Estimates, from a fitted model

ML-estimated band gap [eV]:
FeCu₀.₇H₀.₉₆O₂.₃ | 1.30
Cu₁.₈Zn₀.₂O | 2.08
CsSn0.6Ge0.4Br3 | 1.93
Zn₃Pd₀.₂Ir₀.₈O₈Fe₂ | 1.31
Sr₁.₅Ca₀.₅RuO₄ (I4/mmm, tetragonal) | 0.66
NaCu₃Te₂ | 0.90
AlAg1.75Bi0.01Sb5.74Se11 | 1.01
Rb3Cd2Cl7 | 4.88
Ga₀.₂₆In₀.₇₄As₀.₆₉Sb₀.₃₁ | 0.35
Tl2SeBr6 | 2.04
Rb0.16Na0.84TaN3 | 1.98
PTeCl₈.₉₇Br₀.₀₃ | 2.89
La₀.₉₅Nd₀.₀₅AlO₃ | 5.78
Sr₃Bi₀.₆Sc₀.₄P₃O₁₂ | 4.36
Cd₂InSb₀.₅Yb₀.₅S₅ | 1.98
Sr₃In₂As₄ | 0.81